Machine-learning estimates, not calculations

With estimated r²SCAN+rVV10, we obtain for Ti3B4 (001) covered by Hf5Al3N (10-10) a work of separation W_sep of 3.12 J/m². Calculations on Cr3C (011) covered by Ru2Si (001) with estimated r²SCAN+rVV10 yield a work of separation W_sep of 5.13 J/m². Calculations on Mg2V2O7 (001) covered by RuAl (110) with estimated r²SCAN+rVV10 (remark: this method failed a lab check: work of separation) yield a work of separation W_sep of 1.33 J/m². Calculations on Mg2Ge (110) covered by YH2 (111) with estimated r²SCAN+rVV10 (remark: this method failed a lab check: work of separation) yield a work of separation W_sep of 1.23 J/m².